Surrogate-model predictions (not calculations)

When Y3Fe3Si7 in Amm2 is calculated with ML-DFT-r2SCAN, the C12 is 66 GPa.
We ran ML-DFT-r2SCAN on HfTiCu2O4 in P4mm and found that its C12 is 116 GPa.